Machine-learning estimates, not calculations

* C49 HfGe2(010)/orthorhombic SrCaSi(100) stack: ML-estimated r²SCAN+rVV10 (remark: this method failed a lab check: work of separation) separation work 1.32 J/m²
* Fm-3m Au(111) on P63/mcm Zr5Si3(0001): ML-estimated r²SCAN+rVV10 separation work 3.61 J/m²
* cubic YIr2(110)/orthorhombic ScSi(010) stack: ML-estimated r²SCAN+rVV10 separation work 3.93 J/m²
* Im-3m V(100) on Fd-3m PrMg2(110): ML-estimated r²SCAN+rVV10 separation work 2.8 J/m²
* tetragonal NbTe4(100)/cubic ZrN(100) stack: ML-estimated r²SCAN+rVV10 separation work 1.1 J/m²
* orthorhombic Ag3Sn(100)/hexagonal SrPd5(0001) stack: ML-estimated r²SCAN+rVV10 separation work 3.15 J/m²
* cubic TiRu(100)/body-centered cubic Li(100) stack: ML-estimated r²SCAN+rVV10 separation work 2.56 J/m²
* tetragonal WSi2(101)/cubic PtSn2(111) stack: ML-estimated r²SCAN+rVV10 separation work 1.44 J/m²
* Fm-3m Cu(110) on Pm-3m TmTl(100): ML-estimated r²SCAN+rVV10 separation work 3.19 J/m²
* Pm-3m LaCd(111) on P63/mmc Na3Sb(10-10): ML-estimated r²SCAN+rVV10 (remark: this method failed a lab check: work of separation) separation work 0.96 J/m²
* Fm-3m Rh2P(100) on R-3m PdCoO2(0001): ML-estimated r²SCAN+rVV10 separation work 4.45 J/m²
* Fd-3m YIr2(110) on Pm-3m Sc3InN(110): ML-estimated r²SCAN+rVV10 separation work 3.54 J/m²
* trigonal NiTe2(0001)/cubic ZrRu(110) stack: ML-estimated r²SCAN+rVV10 separation work 2.44 J/m²
* monoclinic CoGe(001)/hexagonal SrIn2P2(0001) stack: ML-estimated r²SCAN+rVV10 (remark: this method failed a lab check: work of separation) separation work 2.82 J/m²
* tetragonal Hf3Si2(100)/orthorhombic Gd3GaO6(110) stack: ML-estimated r²SCAN+rVV10 (remark: this method failed a lab check: work of separation) separation work 2.24 J/m²
* Pnnm CrB4(101) on Pm-3m Rb3AuO(100): ML-estimated r²SCAN+rVV10 (remark: this method failed a lab check: work of separation) separation work 1.08 J/m²
* rhombohedral Pt2Te3(0001)/orthorhombic LaYO3(110) stack: ML-estimated r²SCAN+rVV10 (remark: this method failed a lab check: work of separation) separation work 0.37 J/m²
* monoclinic SrBiO3(011)/orthorhombic RuP2(001) stack: ML-estimated r²SCAN+rVV10 separation work 1.52 J/m²
* P6/mmm TiB2(10-12) on P63/mmc Zn(0001): ML-estimated r²SCAN+rVV10 separation work 2.61 J/m²
* Ir(001) on top of TiSi2(111) (C54 structure): ML-estimated r²SCAN+rVV10 (remark: this method has passed no lab check, and failed one on pairs that react) ideal work of separation (W_sep) 5.14 J/m²
* cubic perovskite RbCaF3(110)/stannite-type Cu2CdGeTe4(110) stack: ML-estimated r²SCAN+rVV10 separation work 0.49 J/m²
* tetragonal YB4(110)/tetragonal MoO2(100) stack: ML-estimated r²SCAN+rVV10 separation work 2.67 J/m²
* P63/mmc Pm(0001) on P-3m1 Ta2C(0001): ML-estimated r²SCAN+rVV10 separation work 3.3 J/m²
* body-centered cubic Ag3PO4(100)/monoclinic Li3TaO4(001) stack: ML-estimated r²SCAN+rVV10 separation work 1.18 J/m²
* Pb(111) on top of HfN(110) (rock salt type): ML-estimated r²SCAN+rVV10 (remark: this method has passed no lab check, and failed one on pairs that react) ideal work of separation (W_sep) 1.99 J/m²
* F-43m ZnSe(110) on P63/mmc K3Bi(10-10): ML-estimated r²SCAN+rVV10 separation work 0.55 J/m²
* face-centered cubic Th(100)/MgCu2-type ZrW2(100) stack: ML-estimated r²SCAN+rVV10 separation work 3.63 J/m²
* cubic SrSe(100)/monoclinic InTaO4(010) stack: ML-estimated r²SCAN+rVV10 separation work 0.73 J/m²
* B2 PrHg(100)/B1 ErAs(100) stack: ML-estimated r²SCAN+rVV10 separation work 1.74 J/m²
* I4/mcm TiSb2(110) on P63/mmc Pm(0001): ML-estimated r²SCAN+rVV10 separation work 2.34 J/m²
* Fm-3m RbF(100) on I4/mcm TlInSe2(110): ML-estimated r²SCAN+rVV10 separation work 0.24 J/m²
* tetragonal LaOCl(001)/tetragonal Cs2HgO2(110) stack: ML-estimated r²SCAN+rVV10 separation work 0.21 J/m²